Output of a DFT surrogate for possibly hypothetical materials (not simulated directly).

ML-DFT (r2SCAN) predicts that RhZr on an a-HfO2 substrate, interfacial oxygen 7 nm⁻² (remark: a learned potential made the glass; this method failed a lab check) has an EWF of 3.96 eV.

ML-DFT (r2SCAN) predicts that Mo3Ir on an a-Al2O3 substrate, interfacial oxygen 4.5 nm⁻² (remark: a learned potential made the glass; this method failed a lab check) has an EWF of 4.71 eV.

ML-DFT (r2SCAN) gives Mo3Ga on an a-HfO2 substrate, interfacial oxygen 4.5 nm⁻² (remark: a learned potential made the glass; this method failed a lab check) an EWF of 4.44 eV.

ML-DFT (r2SCAN) gives Ta3Sb on amorphous HfO2 with 4.5 O/nm² between them (remark: a learned potential made the glass; this method failed a lab check) an EWF of 4.13 eV.

ML-DFT (r2SCAN) gives Hf3In on an a-Al2O3 substrate (remark: a learned potential made the glass; this method failed a lab check) an EWF of 3.74 eV.

ML-DFT (r2SCAN) predicts that NiCo3 on an a-ZrO2 substrate (remark: a learned potential made the glass; this method failed a lab check) has an EWF of 4.36 eV.

ML-DFT (r2SCAN) gives Cu3Hf on an a-SiO2 substrate (remark: a learned potential made the glass; this method failed a lab check) an EWF of 4.00 eV.

ML-DFT (r2SCAN) gives largely disordered Mg3Al on an a-ZrO2 substrate (remark: a learned potential made the glass; this method failed a lab check) an EWF of 3.47 eV.

ML-DFT (r2SCAN) gives Pt3Sr on an a-SiO2 substrate (remark: a learned potential made the glass; this method failed a lab check) an EWF of 3.29 eV.

ML-DFT (r2SCAN) gives crystalline Ni3Al on an a-Al2O3 substrate (remark: a learned potential made the glass; this method failed a lab check) an EWF of 4.62 eV.

ML-DFT (r2SCAN) predicts that crystalline NbPt on an a-Al2O3 substrate (remark: a learned potential made the glass; this method failed a lab check) has an EWF of 4.52 eV.

ML-DFT (r2SCAN) predicts that crystalline Ag3WN4 on amorphous HfO2 (remark: a learned potential made the glass; this method failed a lab check) has an EWF of 4.28 eV.

ML-DFT (r2SCAN) predicts that Cd3Bi on an a-ZrO2 substrate (remark: a learned potential made the glass; this method failed a lab check) has an EWF of 4.01 eV.

ML-DFT (r2SCAN) predicts that crystalline Mo3ScN4 on amorphous HfO2 (remark: a learned potential made the glass; this method failed a lab check) has an EWF of 3.78 eV.

ML-DFT (r2SCAN) predicts that largely disordered Sc3Pt on an a-Al2O3 substrate (remark: a learned potential made the glass; this method failed a lab check) has an EWF of 3.38 eV.

ML-DFT (r2SCAN) predicts that Zn3Lu on an a-Al2O3 substrate (remark: a learned potential made the glass; this method failed a lab check) has an EWF of 3.58 eV.

ML-DFT (r2SCAN) predicts that Hf3Si on an a-SiO2 substrate (remark: a learned potential made the glass; this method failed a lab check) has an EWF of 3.80 eV.

ML-DFT (r2SCAN) gives crystalline HfZr on an a-Al2O3 substrate, interfacial oxygen 7 nm⁻² (remark: a learned potential made the glass; this method failed a lab check) an EWF of 3.43 eV.

ML-DFT (r2SCAN) predicts that crystalline MoTiC2 on an a-ZrO2 substrate (remark: a learned potential made the glass; this method failed a lab check) has an EWF of 4.19 eV.

ML-DFT (r2SCAN) gives crystalline Zr3BaN4 on an a-ZrO2 substrate (remark: a learned potential made the glass; this method failed a lab check) an EWF of 3.47 eV.

ML-DFT (r2SCAN) gives crystalline Fe3Tl on an a-Al2O3 substrate (remark: a learned potential made the glass; this method failed a lab check) an EWF of 4.37 eV.

ML-DFT (r2SCAN) gives largely disordered La3Ru on an a-HfO2 substrate (remark: a learned potential made the glass; this method failed a lab check) an EWF of 3.31 eV.

ML-DFT (r2SCAN) predicts that VSi on amorphous ZrO2 with 2 O/nm² between them (remark: a learned potential made the glass; this method failed a lab check) has an EWF of 4.12 eV.

ML-DFT (r2SCAN) gives largely disordered Cu3Si on an a-ZrO2 substrate (remark: a learned potential made the glass; this method failed a lab check) an EWF of 4.10 eV.

ML-DFT (r2SCAN) predicts that crystalline W3ZrN4 on an a-Al2O3 substrate (remark: a learned potential made the glass; this method failed a lab check) has an EWF of 4.65 eV.

ML-DFT (r2SCAN) predicts that crystalline Ag3Nb on an a-ZrO2 substrate, interfacial oxygen 2 nm⁻² (remark: a learned potential made the glass; this method failed a lab check) has an EWF of 4.10 eV.

ML-DFT (r2SCAN) predicts that HfLu on an a-Al2O3 substrate, interfacial oxygen 4.5 nm⁻² (remark: a learned potential made the glass; this method failed a lab check) has an EWF of 3.33 eV.

ML-DFT (r2SCAN) predicts that BaCr on amorphous Al2O3 (remark: a learned potential made the glass; this method failed a lab check) has an EWF of 3.31 eV.

ML-DFT (r2SCAN) predicts that crystalline Hf3WN4 on an a-SiO2 substrate (remark: a learned potential made the glass; this method failed a lab check) has an EWF of 4.73 eV.

ML-DFT (r2SCAN) gives crystalline Pb3Cr on an a-HfO2 substrate (remark: a learned potential made the glass; this method failed a lab check) an EWF of 4.08 eV.

ML-DFT (r2SCAN) gives PtTa on an a-Al2O3 substrate, interfacial oxygen 7 nm⁻² (remark: a learned potential made the glass; this method failed a lab check) an EWF of 5.16 eV.

ML-DFT (r2SCAN) gives PdSb on an a-SiO2 substrate (remark: a learned potential made the glass; this method failed a lab check) an EWF of 4.51 eV.